Neural-network predictions for possibly hypothetical materials

compound	symmetry	system	theory	remark	result
amorphous Al73B27 oxide	-	-	ML-r²SCAN with HSE06's shift	a learned potential made the glass; this method failed a lab check	estimated Tauc gap 6.12 eV
KIn2	Imma, No. 74	(101) slab	ML-r²SCAN+rVV10	-	work function 2.63 eV
nickel(111) contact to ML MoSSe (S side down)	-	-	ML-r²SCAN+rVV10 with HSE06 band edges	this method failed a lab check	electron barrier 0.66 eV
La16Zr31SnB32C16	I-42m, No. 121	-	ML-r2SCAN meta-GGA	-	estimated band gap 0.00 eV
SiS2	P-3m1, No. 164	Sn_Si	an ML model of the study of a defect (r²SCAN+rVV10, against HSE06's band edges)	further charges may be stable	defect's formation energy in mid-gap, under the growth that favours it 0.02 eV
Mn4AlNi3GeIr3	Cmmm, No. 65	(010) slab	ML-r2SCAN meta-GGA	-	work function 4.66 eV
a-Se-Ge-S (22 at.% Ge and 6 at.% S, balance Se)	-	-	ML-HSE06 hybrid DFT	a learned potential made the glass	estimated gap without tail states 2.45 eV
cubic Mo3Ga(100)/tetragonal platinum(II) sulfide (112), coincidence cell 2	-	-	ML-r²SCAN+rVV10	this method failed a lab check	work of separation 3.20 J/m²
Ca4Ir3O10	P2_1/c, No. 14	neutral v_Ca, calcium-rich environment	ML-r2SCAN meta-GGA	-	formation energy 6.25 eV
K12Bi4O11	Cm, No. 8	-	ML-r²SCAN+rVV10	-	bulk modulus 29.3 GPa
La2NiGa7	P4mm, No. 99	-	ML-r2SCAN meta-GGA	-	formation energy -0.65 eV/atom
Li2Cr21Co3B3	Cmmm, No. 65	-	ML-r2SCAN meta-GGA	-	estimated band gap 0.00 eV